Compound, Space group, Case, Method, Remark, Result
BiCuO₂, #61, -, ML-r2SCAN+U, -, bulk modulus 38.6 GPa
arsenic oxytrifluoride (AsOF₃), #1, -, ML-r2SCAN and r2SCAN+rVV10, -, static dielectric constant 4.59
CoAl₈, #139, -, ML-r2SCAN, -, bulk modulus 103 GPa
gallium nitride (101̄0) (wurtzite structure) with a palladium(111) overlayer, -, -, ML-r2SCAN+rVV10 with HSE06 band edges, -, electron barrier 1.77 eV
MnRu(101) surface, #123, -, ML-RPBE, -, adsorption energy of CO by RPBE -1.72 eV
amorphous Co86N14 at 2.375 g/cm³, -, -, ML-r2SCAN+rVV10, a learned potential made the glass, formation energy 0.27 eV/atom
K₈Na₇LiZn₁₄Hg₂P₁₆, #164, -, ML-r2SCAN+rVV10, -, mean electron effective mass 0.262 electron masses
cubic tin telluride (100) on a rock-salt neodymium monosulfide (100) substrate, -, -, ML-r2SCAN+rVV10, this method failed a lab check, work of separation 0.98 J/m²
Co₂VGa, #225, "single Ga ↔ V site swap, charge: 0", ML-r2SCAN, -, energy to exchange two nearby atoms 1.38 eV
amorphous W55Ta29Si12P4, -, -, ML-r2SCAN, a learned potential made the glass, formation energy 0.11 eV/atom
LaNiIn₂, #63, -, ML-r2SCAN+rVV10, -, bulk modulus 78 GPa
La₃MoN₅, #140, "neutral vacant nitrogen site, N-rich chemical potentials", ML-r2SCAN+rVV10, -, formation energy 2.02 eV
Sn₄GeTe₄Se, #160, nitrogen substitutional on selenium, ML-DD-RSH-CAM, further charges may be stable, transition level above valence band (0/-1) 0.00 eV
Sc₄GeP₂Se(111) surface, #10, -, ML-r2SCAN, -, work function 4.17 eV
rhombohedral calcium cyanamide (011̄2)/tetragonal Zr₃GeO₈(101) heterojunction, -, -, ML-r2SCAN+rVV10 with HSE06 band edges, -, valence offset (film less substrate) 1.53 eV
RbKAgO(NO₃), #3, "(111) face, from the bulk band edges", ML-r2SCAN, -, ionization potential 3.93 eV
Mn₄InSn₃Ru₈, #9, -, ML-r2SCAN, -, estimated band gap 0.00 eV
AgNbO3/Ba0.5Sr0.5TiO3 on PrScO3(001), -, -, an ML model of a dielectric-dependent hybrid + SOC, this method failed a lab check, electron barrier from the first layer into the second 0.49 eV
amorphous Sn₀.₃₉Si₀.₃₁In₀.₃O₁.₈₅, -, -, ML-r2SCAN+rVV10, a learned potential made the glass, formation energy -2.12 eV/atom
trigonal hafnium diselenide (0001)/tetragonal barium ditelluride (101) heterojunction, -, -, ML-r2SCAN+rVV10 with HSE06 band edges, -, valence offset (film less substrate) -0.77 eV
Al0.375Ga0.625N/In0.1875Al0.0625Ga0.75N on GaN(0001), -, -, ML-HSE06 + SOC, this method failed a lab check, hole barrier from the first layer into the second -0.43 eV
BaCe₂ZnN₄, #63, -, ML-r2SCAN, -, estimated band gap 1.33 eV
CeCoSiF, Pnma, "F migration by the vacancy mechanism, path: the easiest", ML-r2SCAN on a learned potential's paths, -, migration barrier 1.35 eV
In₀.₁₂₅Ga₀.₈₇₅As₀.₅₆₂₅P₀.₄₃₇₅/Ga₀.₃₇₅Al₀.₆₂₅As (substrate: AlAs₀.₄₃₇₅P₀.₅₆₂₅(001)), -, -, ML-HSE06 + SOC, this method failed a lab check, hole barrier from the first layer into the second 0.15 eV